| Crystal | Theory | Remark | Young's modulus (Y) [GPa] |
|---|---|---|---|
| iron-cobalt-tantalum glass (63 at.% Fe, 25 at.% Co and 12 at.% Ta) | ML-DFT (r2SCAN) | a learned potential made the glass; the modulus is about 15% above a fully relaxed glass's | 158 |
| amorphous Hf81Fe11Ti8 oxynitride with 41% N | ML-r2SCAN+rVV10 | a learned potential made the glass | 158 |
| Hf32.5Lu5.7O38.3N23.5 glass | ML-r2SCAN+rVV10 | a learned potential made the glass | 157 |
| amorphous Al77Ta23 oxide | ML-r2SCAN+rVV10 | a learned potential made the glass | 142 |
| iron-cobalt-silicon glass (60 at.% Fe, 26 at.% Co and 14 at.% Si) | ML-DFT (r2SCAN) | a learned potential made the glass; the modulus is about 15% above a fully relaxed glass's | 160 |
| amorphous Ti69Te31 oxide | ML-r2SCAN+rVV10 | a learned potential made the glass | 82 |
| amorphous Hf63Lu26Zr11 oxynitride with 50% N | ML-r2SCAN+rVV10 | a learned potential made the glass | 149 |
| amorphous Ta82In12Hf6 oxide | ML-r2SCAN+rVV10 | a learned potential made the glass | 95 |
| amorphous Zr62C23O15 at 2.451 g/cm³ | ML-r2SCAN+rVV10 | a learned potential made the glass | 146 |
| aluminum-tellurium-selenium glass (19 at.% Al, 58 at.% Te and 23 at.% Se) | ML-r2SCAN+rVV10 | a learned potential made the glass | 21 |
| B26Bi5.7Te3.8P2.7O61.8 glass | ML-r2SCAN+rVV10 | a learned potential made the glass | 41 |
| Si33.9Ba7.4O25.8N32.9 glass | ML-r2SCAN+rVV10 | a learned potential made the glass | 114 |
| Ta17Si6.2Zr5Al2.8O69 glass | ML-r2SCAN+rVV10 | a learned potential made the glass | 89 |
| Hf14.6Si10.8Zr5.1Al3.4O66.1 glass | ML-r2SCAN+rVV10 | a learned potential made the glass | 112 |
| Al44.3La2.8O17.5N35.4 glass | ML-r2SCAN+rVV10 | a learned potential made the glass | 197 |
| Te26.7Hf5Ti1.7O66.7 glass | ML-r2SCAN+rVV10 | a learned potential made the glass | 53 |
| La16Zr13.1Hf11.9O29.5N29.5 glass | ML-r2SCAN+rVV10 | a learned potential made the glass | 108 |
| iron-molybdenum-phosphorus-carbon glass (81 at.% Fe, 11 at.% Mo, 6 at.% P and 2 at.% C) | ML-DFT (r2SCAN) | a learned potential made the glass; the modulus is about 15% above a fully relaxed glass's | 148 |
| SiB0.211C0.113N0.085 glass (ρ = 2.131 g/cm³) | ML-r2SCAN+rVV10 | a learned potential made the glass | 112 |
| amorphous Te69Bi31 oxide | ML-r2SCAN+rVV10 | a learned potential made the glass | 41 |
| La17.2Hf13.3Al12.5O29.1N28 glass | ML-r2SCAN+rVV10 | a learned potential made the glass | 108 |
| copper-silicon glass (76 at.% Cu and 24 at.% Si) | ML-DFT (r2SCAN) | a learned potential made the glass; the modulus is about 15% above a fully relaxed glass's | 105 |
| lanthanum-niobium-boron-nitrogen glass (44 at.% La, 12 at.% Nb, 40 at.% B and 4 at.% N) | ML-DFT (r2SCAN) | a learned potential made the glass; the modulus is about 15% above a fully relaxed glass's | 49 |
| Zr19.1Si7.4Nb5.8O67.6 glass | ML-r2SCAN+rVV10 | a learned potential made the glass | 106 |
| calcium-titanium-aluminum glass (49 at.% Ca, 39 at.% Ti and 12 at.% Al) | ML-DFT (r2SCAN) | a learned potential made the glass; the modulus is about 15% above a fully relaxed glass's | 30 |
| Hf18.3Ta7.7Ti6.1O67.9 glass | ML-r2SCAN+rVV10 | a learned potential made the glass | 130 |
| amorphous As19Ge8Se73 | ML-r2SCAN+rVV10 | a learned potential made the glass | 13 |
| amorphous Si62Ba38 oxynitride with 22% N | ML-r2SCAN+rVV10 | a learned potential made the glass | 66 |
| Ta14.8Ga7.2Ge6.2In4.6O67.2 glass | ML-r2SCAN+rVV10 | a learned potential made the glass | 88 |
| amorphous In70Sn24Ni6 oxide | ML-r2SCAN+rVV10 | a learned potential made the glass | 112 |
| Al24Ga16O60 glass | ML-r2SCAN+rVV10 | a learned potential made the glass | 141 |
| Al23Si10Zr4.1O62.8 glass | ML-r2SCAN+rVV10 | a learned potential made the glass | 121 |